Wherever a method is named below, the value is a machine-learned estimate of what it would give, not a calculation or measurement. Some random noise has been added.

For a single W interstitial in the first coordination shell of the Cu interstitial in SiGe, ordered as zinc blende (the real alloy is random), the binding energy (drop in energy from two distant neutral defects to one neutral pair) at the ML-HSE06 level of theory is 0.3 eV.
Method: ML-r2SCAN; property: segregation energy; structure: Hf at an interstitial site at the interface of LaGe on Si(110) (remark: an idealized interface); value: about -2.3 eV.
The film-substrate work of separation (including relaxation, with the impurity remaining on the surface where it is more stable) for Ti(0001) on paratellurite-type TeO2(101) with Mn at an areal density of 13.9 nm^-2 where the two meet (remark: this method failed a lab check: a work of adhesion's change between two substrates), according to ML-r2SCAN+rVV10, is about 3.79 J/m².
Note on SiGe, ordered as zinc blende (the real alloy is random) with Pt at a site normally held by Si sitting right next to the Ga_Si substitutional defect: neutral complex binding energy with ML-HSE06 is 0.2 eV.
What does ML-HSE06 give for the neutral-pair binding energy of Hf at an interstitial site with one Ni atom in an interstitial position as its nearest neighbour in WSe2 (P63/mmc)? about 0.6 eV.
Note that the ML-HSE06 binding energy (energy released when two neutral defects form a neutral pair) for an empty O lattice site with C on the Hf sublattice as its nearest neighbour in HfO2 (P21/c) is about -0.1 eV.
Result for Pb(001) on TiO2-ended cubic perovskite-type SrTiO3(001) with 14.0 atoms of S per square nanometre between them (remark: not checked against measurements), ML-r2SCAN level, separation energy per unit area (after relaxation, impurity kept on the side that minimizes the energy): 0.2 J/m².
Our ML-HSE06 estimate of the pairing energy (isolated neutral defects minus neutral pair, positive if bound) for N at a site normally held by O and the Au_i defect side by side in monoclinic ZrO2 is 1.8 eV.
As for MoC(10-10) (tungsten carbide structure) coated with Ba(110), with 11.3 B atoms per square nanometre at the boundary (remark: this method has passed no lab check, and failed one on pairs that react), the interfacial work of separation with ML-r2SCAN+rVV10 comes out at 2.60 J/m2.
Note on SiGe containing the Cr_i defect and Nb at a site normally held by Si as nearest neighbours (remark: all defects neutral): binding energy with ML-HSE06 is 1.58 eV.
The table lists the ML-r2SCAN best-site segregation energy for the Sb_Si substitutional defect at the interface of Si(001) with an overlayer of ScCu (remark: an idealized interface) as -0.81 eV.
Density functional theory with ML-r2SCAN+rVV10 puts the impurity-modified work of separation for La(111) in contact with MnP-type PdSi(011) across an interface containing 12.8 atoms of C per square nanometre (remark: this method has passed no lab check, and failed one on pairs that react) at 1.4 J/m2.
In this work, the complex binding energy (sum of the two neutral formation energies minus that of the neutral pair) for SiGe (F-43m) with one Ag atom in an interstitial position sitting right next to an interstitial Cr atom at the ML-HSE06 level is 0.5 eV.
The binding energy (separated minus paired, all defects neutral) for a single Se atom replacing As and an empty As lattice site side by side in GaAs (F-43m), according to ML-HSE06, is 0.9 eV.
For the Mo_i defect at the interface that SiGe(001) forms with amorphous SiO1.22N0.52 (remark: an idealized interface; a learned potential made the glass), we find the ML-r2SCAN segregation energy (minimum dopant energy over interface sites minus its energy within the semiconductor) to be about -0.77 eV.
